compound, symmetry, case, theory, remark, result
a-B0.6Si0.4O1.24N0.31/WS2 monolayer insulator-semiconductor interface, -, -, ML-r2SCAN with hybrid band edges, a learned potential made the glass; this method failed a lab check, electron barrier 2.8 eV
"β-Sc0.5Al0.5GaO3/β-Al0.75In0.5Ga0.75O3 heterostructure, coherently strained to (001)-oriented β-Al0.5In0.25Ga1.25O3", -, -, an ML model of a dielectric-dependent hybrid+SOC, this method failed a lab check, electron barrier from the first layer into the second -0.8 eV
BiIn2GaS6, No. 15, "(110)-oriented surface, from the bulk band edges", ML-HSE06 hybrid DFT, -, ionization energy 6.7 eV
InY2N3, No. 148, -, ML-r2SCAN meta-GGA, -, static permittivity 32
Cr(110)/TiO2-ended BaTiO3(001), -, -, ML-r2SCAN+rVV10, this method failed a lab check, work of separation 2.3 J/m²
pyrite-type PdAs2(110)/chalcopyrite AgInTe2(001) stack, -, -, ML-r2SCAN+rVV10 with HSE06 band edges, this method failed a lab check, electron barrier 0.5 eV
"hexagonal LaCu2(10-11)/rock-salt CdO(100) stack, coincidence cell 2", -, -, ML-r2SCAN+rVV10 with HSE06 band edges, this method failed a lab check, electron barrier -1.1 eV
beta-NaFeO2-type LiInSe2, -, substitutional Mg on the Li site, ML-HSE06 hybrid DFT, further charges may be stable, transition level above valence band (+1/0) 2.5 eV
HfS3, No. 11, "H at an interstitial site, under the most favorable growth conditions for the defect", ML-r2SCAN+rVV10 with HSE06 band edges, further charges may be stable, formation energy with Fermi level in mid gap 1.5 eV
ZnBi2O4, Imma, "Zn migration by the interstitial mechanism, charge: 2, path: the easiest", ML-HSE06 on a learned potential's paths, -, migration barrier 0.5 eV
K4Na2MgTe6Pd2, P1, -, ML-r2SCAN+rVV10, -, mean electron mass 0.7 m_e
bilayer of Bi2O3, -, -, ML-r2SCAN+rVV10, this method failed a lab check, work of separation 0.41 J/m²